{"formula": "orthorhombic Lu₃STl(001) slab", "sg": "Pnma, No. 62", "xc": "ML-DFT (r2SCAN)", "surface energy [J/m2]": 1.18}
{"formula": "MgHfNi2", "sg": "P4/mmm", "case": "(001) surface", "xc": "ML-DFT (r2SCAN)", "surface energy [J/m2]": 1.52}
{"formula": "Cu3As", "sg": "Cmcm", "case": "(110) surface", "xc": "ML-r2SCAN+rVV10", "surface energy [J/m2]": 0.99}
{"formula": "Nb3Mo3TlIn2B6", "sg": "Immm", "case": "(100) surface", "xc": "ML-DFT (r2SCAN)", "surface energy [J/m2]": 0.88}